Task: estimate the ML-r2SCAN meta-GGA result for Fe3Pt2Mg (P2/m).
Answer: shear modulus 66 GPa

Q: What does ML-r2SCAN meta-GGA give for Y12Ti3Nb9O5 (P6mm)?
A: The shear modulus is 51 GPa.

Task: estimate the ML-r2SCAN meta-GGA result for hexagonal Ga4Au6Sr (No. 187).
Answer: shear modulus 21.6 GPa

Task: estimate the ML-r2SCAN+rVV10 result for Zr2GaSiTe2S2 (I4/m).
Answer: shear modulus 28.1 GPa

Q: What does ML-r2SCAN+rVV10 give for monoclinic AlHgCuS3 (No. 8)?
A: The shear modulus is 25.7 GPa.

Q: What does ML-r2SCAN meta-GGA give for BaMg9Ga2 (I41/amd)?
A: The shear modulus is 26.9 GPa.

Q: What does ML-r2SCAN+U give for orthorhombic ReAlO5 (No. 67)?
A: The shear modulus is 41.5 GPa.

Task: estimate the ML-r2SCAN meta-GGA result for orthorhombic InNi2La (No. 51).
Answer: shear modulus 31.3 GPa

Q: What does ML-r2SCAN+rVV10 give for tetragonal InAu2Mg7 (No. 123)?
A: The shear modulus is 25.7 GPa.

Task: estimate the ML-r2SCAN meta-GGA result for SeSiS3 (C2/m).
Answer: shear modulus 7.0 GPa

Task: estimate the ML-r2SCAN+U result for tetragonal Ni2PoO4 (No. 88).
Answer: shear modulus 62 GPa

Q: What does ML-r2SCAN+U give for trigonal CoSrPbF6 (No. 157)?
A: The shear modulus is 21.0 GPa.